Predictions of a model fitted to DFT (not simulated directly).

ML-r2SCAN+rVV10 with HSE06 band edges predicts that the interface between Tl(0001) and Ti-terminated CaTiO3(010) (orthorhombic perovskite type) has an n-type SBH of 0.30 eV.
ML-r2SCAN with HSE06 band edges gives P_C in hexagonal SiC (carborundum) (space group P63mc, #186) (remark: further charges may be stable) a donor level (+/0) above Ev of 2.91 eV.
ML-HSE06 gives Ni_Sn in tetragonal Sn2BeMgAs4 (space group I-4, #82) (remark: further charges may be stable) a donor level (+/0) above Ev of 0.01 eV.
ML-r2SCAN+U gives monoclinic MoLaSr2N6 (space group P21/c, #14) a formation enthalpy of -0.93 eV/atom.
ML-r²SCAN predicts that SrCaSn2Ir4 (space group R-3m) has a shear modulus μ of 47.1 GPa.
ML-RPBE predicts that the (001) facet of tetragonal AlNiRu2 (space group P4/mmm, #123) has a ΔE_N (RPBE) of -0.68 eV.
ML-r²SCAN predicts that glassy Hf0.69Al0.31 (remark: a learned potential made the glass; the modulus is about 15% above a fully relaxed glass's) has an elastic modulus (E) of 114 GPa.
ML-r2SCAN+rVV10 gives tetragonal Ba2HfS4(001) deposited on tetragonal KN3(001) (remark: this method failed a lab check) a work per unit area to separate the interface into two free surfaces of 0.41 J m-2.